| crystal | space group | case | method | remark | result |
|---|---|---|---|---|---|
| stack with a mixed oxide of barium (75%) and tin (25%) between amorphous SiO2 and amorphous HfO2 | - | - | ML-r2SCAN | a learned potential made the glass; this method failed a lab check; the HfO2 is largely crystalline | threshold shift -1.10 V |
| Sb3Rh5 | Amm2 | - | ML-r2SCAN | - | bulk modulus 175 GPa |
| Rb2Cu2TiSe4 | P42/mcm | - | ML-r2SCAN+rVV10 | - | hole mass 1.1 m_e |
| monoclinic CoSiO3 (cobalt metasilicate) | C2/c | - | ML-r2SCAN+U | - | predicted band gap 3.3 eV |
| rhombohedral Al3HfTh2(01-12) surface | R-3m | - | ML-r2SCAN | - | work function 3.4 eV |
| monoclinic Ta2NbB3S12 | P21 | - | ML-r2SCAN | - | bulk modulus 24 GPa |
| monoclinic Si16S15N | Pm | - | ML-r2SCAN, over all directions | - | electron effective mass 1.1 m_e |
| rhombohedral Ag2Zn3(10-17) surface | R-3m | - | ML-r2SCAN | - | work function 4.4 eV |
| Li2MnBr4 | Cmmm | - | ML-r2SCAN+U and HSE06 | - | static dielectric constant 11 |
| orthorhombic SiS2(010) on top of rhombohedral LaAlO3(11-20) | - | - | ML-r2SCAN+rVV10 with HSE06 band edges | - | valence offset (film less substrate) 0.3 eV |
| hexagonal Zr (zirconium) | P63/mmc | dilute-limit Ti incorporation | ML-r2SCAN | - | heat of solution from its element 0.3 eV |
| Al22FeNi10Sn | P-3m1 | - | ML-r2SCAN | - | predicted band gap 0.0 eV |
| orthorhombic ThLi2Cs2S4 | Pbam | - | ML-HSE06 | - | predicted band gap 3.5 eV |
| tetragonal Ca3Mn3Si5Ag4S18 | I-4 | - | ML-r2SCAN and r2SCAN+rVV10 | - | static dielectric constant 10 |
| rhombohedral C21H15F2VO | R3m | - | ML-HSE06 | - | predicted band gap 2.8 eV |
| orthorhombic W23UN48 | C222 | - | ML-r2SCANh | - | formation energy -0.3 eV/atom |
| monoclinic Al4CdP4Se(0 0 1) surface | Cm | - | ML-r2SCAN+rVV10 | - | surface energy 1.0 J/m2 |
| orthorhombic Y2VH5 | Pbam | - | ML-HSE06 | - | predicted band gap 0.7 eV |
| hexagonal ZrSc2N3(10-10) surface | P63/mmc | - | ML-r2SCAN | - | surface energy 1.8 J/m2 |
| stack of two CuC2NH2Br monolayers | - | - | ML-r2SCAN+rVV10 | this method failed a lab check | work of separation 0.27 J/m² |
| cubic Pt3Zr3Sb4 | I-43d | H_i | an ML model of the study of a defect (r2SCAN+rVV10, against HSE06's band edges) | further charges may be stable | defect's formation energy in mid-gap, under the growth that favours it 1.4 eV |
| A15 W(100) deposited on monoclinic LaTaO4(001) | - | - | ML-r2SCAN+rVV10 with HSE06 band edges | this method failed a lab check | electron barrier 1.1 eV |
| VAu2 on α-Ga2O3(0001) | - | - | ML-r2SCAN with HSE06 band edges | this method failed a lab check | electron barrier 0.9 eV |
| interface of Ga0.3125Al0.6875Sb with Al0.8125Ga0.1875As0.3125Sb0.6875 (substrate: In0.25Al0.75Sb(001)) | - | - | ML-HSE06 with spin–orbit coupling | this method failed a lab check | hole barrier from the first layer into the second 0.1 eV |